Estimates for ideal, clean interfaces

formula, theory, remark, result
interface between Ag(111) and PbF2(111) (fluorite type), ML-estimated r²SCAN+rVV10, this method failed a lab check: a work of adhesion's change between two substrates, work of interfacial separation per unit area 0.57 J/m^2
SrPd5(0001) [P6/mmm]/YFeO3(110) [Pnma] interface, ML-estimated r²SCAN+rVV10, this method failed a lab check: work of separation, interface separation energy 1.79 J/m^2
P-4m2 AlInAs2(100) [zincblende (110)] on I41/a BaWO4(001), ML-estimated r²SCAN+rVV10, -, interface separation energy 0.9 J/m^2
HfN(100) [Fm-3m]/ZnF2(100) [P4_2/mnm] interface, ML-estimated r²SCAN+rVV10, this method failed a lab check: work of separation, interface separation energy 2.47 J/m^2
Nb2Se(001) [C2/m]/Rh(111) [Fm-3m] interface, ML-estimated r²SCAN+rVV10, -, interface separation energy 2.6 J/m^2
ZnGeAs2(101) [I-42d]/ZnCN2(110) [I-42d] interface, ML-estimated r²SCAN+rVV10, -, interface separation energy 0.49 J/m^2
CrI3(0001) [R-3]/CaMg2N2(0001) [P-3m1] interface, ML-estimated r²SCAN+rVV10, -, interface separation energy 0.41 J/m^2
interface between Ag(001) and Mo5Si3(101) (W5Si3 type), ML-estimated r²SCAN+rVV10, "this method has passed no lab check, and failed one on pairs that react", work of interfacial separation per unit area 2.37 J/m^2